Learned estimates of DFT results for real and hypothetical materials (not calculations).

Calculations on BeCd2S3 [P-62m] with ML-r²SCAN+rVV10 yield a Tr(κ_L)/3 of the isotopically pure material at 300 K (BTE, r2SCAN functional) of 6 W m⁻¹ K⁻¹.
Calculations on ScIn3Se6 [Pc] (at 300 K) with ML-r²SCAN yield an isotope-pure lattice thermal conductivity (LTC) of 0.8 W m⁻¹ K⁻¹.
Calculations on CoAs₂O₄ [P2₁/c, No. 14] (at 300 K) with ML-r²SCAN yield an isotope-pure lattice thermal conductivity (LTC) of 3.2 W m⁻¹ K⁻¹.
With ML-r²SCAN+rVV10, we obtain for Ba₇Mn₃TeSe₁₂ [P2₁, No. 4] (temperature: 300) a Tr(κ_L)/3 of the isotopically pure material at 300 K (BTE, r2SCAN functional) of 0.6 W m⁻¹ K⁻¹.
Calculations on CdZnSiTe₄ [I4̄, No. 82] (at 300 K) with ML-r²SCAN yield an isotope-pure lattice thermal conductivity (LTC) of 3 W m⁻¹ K⁻¹.
Calculations on CaV3O7 [Pnma] (at 300 K) with ML-r²SCAN+U yield an isotope-pure lattice thermal conductivity (LTC) of 4 W m⁻¹ K⁻¹.
Calculations on TbAgSe₂ [I4₁md, No. 109] (temperature: 300) with ML-r²SCAN yield a Tr(κ_L)/3 of the isotopically pure material at 300 K (BTE, r2SCAN functional) of 1.0 W m⁻¹ K⁻¹.
With ML-r²SCAN+rVV10, we obtain for Ca₂Cd₃Se₅ [I4̄m2, No. 119] (at 300 K) an isotope-pure lattice thermal conductivity (LTC) of 2.0 W m⁻¹ K⁻¹.
Calculations on FeAl₂PS₃ [P222₁, No. 17] (at 300 K) with ML-r²SCAN+rVV10 yield an isotope-pure lattice thermal conductivity (LTC) of 14 W m⁻¹ K⁻¹.
Calculations on BaMg₃TiN₄ [Cm, No. 8] (at 300 K) with ML-r²SCAN yield an isotope-pure lattice thermal conductivity (LTC) of 9 W m⁻¹ K⁻¹.
Calculations on Ca₄Al₂Se₅S₂ [P1̄, No. 2] (at 300 K) with ML-r²SCAN+rVV10 yield an isotope-pure lattice thermal conductivity (LTC) of 1.1 W m⁻¹ K⁻¹.
With ML-r²SCAN, we obtain for CaBi₂O₄ [Fd3̄m, No. 227] (at 300 K) an isotope-pure lattice thermal conductivity (LTC) of 3 W m⁻¹ K⁻¹.
With ML-r²SCAN+rVV10, we obtain for AlSnTaO₆ [C2, No. 5] (at 300 K) an isotope-pure lattice thermal conductivity (LTC) of 13 W m⁻¹ K⁻¹.
With ML-r²SCAN, we obtain for ZnS₂ [Pa3̄, No. 205] (at 300 K) an isotope-pure lattice thermal conductivity (LTC) of 2.8 W m⁻¹ K⁻¹.
With ML-r²SCAN, we obtain for Sc₂TeSe₂ [Pnma, No. 62] (temperature: 300) a Tr(κ_L)/3 of the isotopically pure material at 300 K (BTE, r2SCAN functional) of 2.2 W m⁻¹ K⁻¹.
With ML-r²SCAN, we obtain for Ag₂CdSiTe₄ [Pc, No. 7] a Tr(κ_L)/3 of the isotopically pure material at 300 K (BTE, r2SCAN functional) of 0.7 W m⁻¹ K⁻¹.
Calculations on In₅N₃S₃ [Pmm2, No. 25] with ML-r²SCAN+rVV10 yield a Tr(κ_L)/3 of the isotopically pure material at 300 K (BTE, r2SCAN functional) of 10 W m⁻¹ K⁻¹.
With ML-r²SCAN+U, we obtain for USO₅ [Pcca, No. 54] (at 300 K) an isotope-pure lattice thermal conductivity (LTC) of 2.4 W m⁻¹ K⁻¹.
With ML-r²SCAN, we obtain for B₂O₃ [I4̄3d, No. 220] a Tr(κ_L)/3 of the isotopically pure material at 300 K (BTE, r2SCAN functional) of 4 W m⁻¹ K⁻¹.
With ML-r²SCAN+rVV10, we obtain for Cd₈SbAsP₂I₄ [P2₁/m, No. 11] a Tr(κ_L)/3 of the isotopically pure material at 300 K (BTE, r2SCAN functional) of 0.4 W m⁻¹ K⁻¹.
With ML-r²SCAN+rVV10, we obtain for Ca₂Mg₄Zn₂CdO₉ [Cm, No. 8] a Tr(κ_L)/3 of the isotopically pure material at 300 K (BTE, r2SCAN functional) of 8 W m⁻¹ K⁻¹.
Calculations on BiCu₃(OH)₆Cl₃ [P3̄m1, No. 164] (at 300 K) with ML-r²SCAN yield an isotope-pure lattice thermal conductivity (LTC) of 2.3 W m⁻¹ K⁻¹.
With ML-r²SCAN, we obtain for LiVMoO₆ [P1̄, No. 2] a Tr(κ_L)/3 of the isotopically pure material at 300 K (BTE, r2SCAN functional) of 2.0 W m⁻¹ K⁻¹.
Calculations on SrPdTeS6 [P-31c] (temperature: 300) with ML-r²SCAN+rVV10 yield a Tr(κ_L)/3 of the isotopically pure material at 300 K (BTE, r2SCAN functional) of 4 W m⁻¹ K⁻¹.